Estimates from a network trained on simulations for known or invented materials (not calculations)

When monoclinic Ga₂In₃La₅Te₆O₄ (No. 8) (evaluated at temperature T = 300 K) is calculated with ML-r2SCAN+rVV10, the median mean free path of heat carriers is 25.3 nm.